Estimates for ideal, clean interfaces

Formula & Theory & Remark & Result \\
\hline
R-3m Sr3P2O8(0001) on P-1 CaGe2O5(010) & ML-r2SCAN+rVV10 & - & interface separation energy 0.52 J m⁻² \\
P63mc ZnO(0001)A on P-3m1 MgCl2(0001) & ML-r2SCAN+rVV10 & - & interface separation energy 0.52 J m⁻² \\
Cu$_{2}$MgSiS$_{4}$(010)/Al$_{2}$TiO$_{5}$(010) interface & ML-r2SCAN+rVV10 & - & interface separation energy 0.38 J m⁻² \\
WC(10$\bar{1}$0)/LaZn$_{5}$(10$\bar{1}$0) interface & ML-r2SCAN+rVV10 & - & interface separation energy 3.23 J m⁻² \\
Tb(0001)/CoPt(001) interface & ML-r2SCAN+rVV10 & - & interface separation energy 4.85 J m⁻² \\
AgI(110)/Ag$_{2}$SiS$_{3}$(001) interface & ML-r2SCAN+rVV10 & - & interface separation energy 0.22 J m⁻² \\
YB$_{12}$(110)/ZrW$_{2}$(100) interface & ML-r2SCAN+rVV10 & - & interface separation energy 5.29 J m⁻² \\
Fm-3m NiSi2(111) on P63/mcm Sc5Si3(0001) & ML-r2SCAN+rVV10 & - & interface separation energy 2.67 J m⁻² \\
Pd(001)/Ca-terminated orthorhombic perovskite-structured CaSnO$_{3}$(010) interface & ML-r2SCAN+rVV10 & this method failed a lab check: a work of adhesion's change between two substrates & work of interfacial separation per unit area 1.22 J m⁻² \\
Rb$_{2}$ZnCl$_{4}$(001)/BaGeO$_{3}$(001) interface & ML-r2SCAN+rVV10 & - & interface separation energy 0.45 J m⁻² \\
AlB$_{2}$(10$\bar{1}$1)/V$_{3}$B$_{4}$(001) interface & ML-r2SCAN+rVV10 & - & interface separation energy 4.54 J m⁻² \\
Au(110)/Cu$_{3}$Al(001) interface & ML-r2SCAN+rVV10 & - & interface separation energy 3.04 J m⁻² \\